Calculated results with some random noise added

crystal & symmetry & case & functional & remark & result \\
\hline
monoclinic hafnium(IV) oxide & - & Zr substitutional on Hf next to a W substitutional on Hf & approximate HSE06 hybrid DFT & - & pair binding energy (energy cost of separating the pair) for W_Hf^{×} + Zr_Hf^{×} -> (W_Hf-Zr_Hf)^{×} 0.26 eV \\
bixbyite diindium trioxide & Ia-3, cubic & In vacancy next to a W substitutional on In & approximate HSE06 hybrid DFT & - & pair binding energy (energy cost of separating the pair) for EF = Ev + Eg/2 1.92 eV \\
diamond-cubic elemental silicon & - & K hopping between interstitial positions, q=+1 & approximate r2SCAN meta-GGA & - & 3D migration energy barrier Em 1.62 eV \\
HfSiO4 & I41/amd & P on Si's site next to interstitial H & approximate HSE06 hybrid DFT & some electrons of P_Si–H_i(-4) may be the host's own & transition level ε(2-/4-) measured from the VBM 6.76 eV \\
diamond-cubic Ge & Fd-3m & Al on Ge's site next to Ga on Ge's site & approximate HSE06 hybrid DFT & Al_Ge–Ga_Ge(0) may not be converged & pair binding energy (energy cost of separating the pair) for neutral defects -0.17 eV \\
α-quartz GeO2 & P3121 & P on Ge's site next to P on Ge's site & approximate HSE06 hybrid DFT & the host may rearrange around P_Ge–P_Ge(0) & transition level ε(2+/0) measured from the VBM 3.78 eV \\
wurtzite gallium mononitride & - & Mn substitutional on Ga next to a B substitutional on Ga & approximate HSE06 hybrid DFT & - & pair binding energy (energy cost of separating the pair) for B_Ga^{×} + Mn_Ga^{•} -> (B_Ga-Mn_Ga)^{•} 0.12 eV \\
baddeleyite (zirconium(IV) oxide) & - & Hf substitutional on Zr next to a Ca substitutional on Zr & approximate HSE06 hybrid DFT & the host may rearrange around Ca_Zr–Hf_Zr(0) & transition level ε(0/2-) measured from the VBM 1.14 eV \\
zinc-blende carborundum & - & B substitutional on Si next to an Al substitutional on Si & approximate HSE06 hybrid DFT & - & transition level ε(0/1-) measured from the VBM 0.75 eV \\
β-gallium sesquioxide & C2/m, monoclinic & H at an interstitial site next to a Sn substitutional on Ga & approximate HSE06 hybrid DFT & - & transition level ε(2+/0) measured from the VBM 3.82 eV \\
w-aluminium nitride & - & Si substitutional on Al next to a Ge substitutional on Al & approximate HSE06 hybrid DFT & - & transition level ε(0/2-) measured from the VBM 5.36 eV \\
θ-aluminum(III) oxide & C2/m, monoclinic & Al vacancy next to a Mg substitutional on Al & approximate HSE06 hybrid DFT & Mg_Al–v_Al(-3) may not be converged; Mg_Al–v_Al(-4) may not be converged; Mg_Al–v_Al can rearrange into a lower defect & transition level ε(3-/4-) measured from the VBM 3.1 eV \\
2H-WS2 & P63/mmc & Cl on S's site next to a vacancy of W & approximate HSE06 hybrid DFT & - & pair binding energy (energy cost of separating the pair) for Cl_S^{•} + V_W′′ -> (Cl_S-V_W)′ 2.06 eV \\
cubic yttrium sesquioxide & - & H at an interstitial site next to the Y vacancy & approximate HSE06 hybrid DFT & the host may rearrange around v_Y–H_i(+2); the host may rearrange around v_Y(+2); a lower state of v_Y(+2) may be missing & pair binding energy (energy cost of separating the pair) for Fermi level at the host's own trapped hole's level 0.42 eV \\
hexagonal lanthanum sesquioxide & - & H at an interstitial site next to H at an interstitial site & approximate HSE06 hybrid DFT & - & transition level ε(0/2-) measured from the VBM 3.54 eV \\
zinc-blende gallium monoarsenide & F-43m, cubic & Ga vacancy next to the As vacancy & approximate HSE06 hybrid DFT & v_As can rearrange into a lower defect; v_Ga can rearrange into a lower defect & pair binding energy (energy cost of separating the pair) for EF = Ev + Eg/2 2.01 eV \\
C & Fd-3m & vacancy of C next to a vacancy of C & approximate HSE06 hybrid DFT & - & pair binding energy (energy cost of separating the pair) for neutral defects 3.75 eV \\
alpha-quartz SiO2 & P3221 & C on Si's site next to interstitial K & approximate HSE06 hybrid DFT & - & pair binding energy (energy cost of separating the pair) for p-type limit, EF = Ev 0.51 eV \\
HfZrO4 (hafnium zirconate) & Pc, monoclinic & Hf vacancy next to a W substitutional on Hf, an ordered alloy & approximate HSE06 hybrid DFT & W_Hf–v_Hf can rearrange into a lower defect; v_Hf can rearrange into a lower defect; a level of W_Hf–v_Hf may be missing & pair binding energy (energy cost of separating the pair) for W_Hf^{••} + V_Hf′′′′ -> (W_Hf-V_Hf)′′ 1.87 eV \\
zinc-blende gallium(III) antimonide & - & Br hopping between interstitial positions, q=-1 & approximate r2SCAN meta-GGA & In r2SCAN, at the highest saddle, a mostly filled level lies 0.26 eV above the host's conduction edge, so with that method's gap the defect may not hold this charge there & 3D migration energy barrier Em 0.94 eV \\